ML-r2SCAN+rVV10 with HSE06 band edges gives Fm-3m Ir(111) on R-3m KNdTe2(0001) (remark: this method failed a lab check; 4f levels left out) an electron barrier of 1.83 eV.